Formula & Space group & Case & Functional & Remark & Result \\
\hline
a-Hf–Pb–O (28.8 at.% Hf, 6.8 at.% Pb and 64.4 at.% O) & - & - & ML-DFT-r2SCAN & a learned potential made the glass & ε$_{s}$ 20 \\
stack with a mixed oxide of zirconium (75%) and zinc (25%) between amorphous SiO$_{2}$ and amorphous HfO$_{2}$ & - & - & ML-DFT-r2SCAN & a learned potential made the glass; this method failed a lab check; the HfO2 is largely crystalline & threshold voltage shift -0.14 V \\
Lu$_{3}$Sb$_{2}$Te(110) slab & Immm & - & ML-DFT-r2SCAN & - & work function Φ 3.3 eV \\
interface of Ge with Hg$_{0.6875}$Zn$_{0.3125}$S$_{0.75}$Se$_{0.25}$, (110) orientation, at the in-plane lattice constant of GaAs & - & - & ML-HSE06 with spin–orbit coupling & this method failed a lab check & VBM of Ge relative to Hg$_{0.6875}$Zn$_{0.3125}$S$_{0.75}$Se$_{0.25}$ 1.0 eV \\
bilayer NbPd$_{2}$Te$_{3}$ & - & - & ML-r2SCAN+rVV10 & this method failed a lab check & interfacial work of separation 0.38 J m-2 \\
Nb$_{5}$Si$_{3}$ contact to InGaAs$_{2}$(001) & - & - & ML-DFT-r2SCAN & - & interfacial energy 0.9 J m-2 \\
AlClHo(010) slab & Pnma & - & ML-DFT-r2SCAN & - & surface energy per unit area 0.6 J m-2 \\
Sc4Bi2N & I4/mmm & neutral N vacancy, N-rich & ML-DFT-r2SCAN & - & defect formation enthalpy ΔH$_{f}$ 3.7 eV \\